| Compound | Space group | Method | Root mean square (RMS) electron velocity on the Fermi surface [×10⁵ m/s] |
|---|---|---|---|
| Y5Ga2As | Amm2 | ML-DFT (r2SCAN) | 2.1 |
| ZrMo2Co9 | Cm | ML-DFT (r2SCAN) | 1.8 |
| HfNb3V6W6 | P4/mcc | ML-DFT (r2SCAN) | 4.0 |
| Mg6Ag16Ir8Au3 | R3m | ML-DFT (r2SCAN) | 5.5 |
| Au14ZnAl | P4/mmm | ML-DFT (r2SCAN) | 11 |
| K3NiAu2 | P2/m | ML-DFT (r2SCAN) | 3.8 |
| Sr6Li3Co10Si8Ni2 | C2/m | ML-DFT (r2SCAN) | 2.7 |
| Hf2CuAs | Amm2 | ML-DFT (r2SCAN) | 4.8 |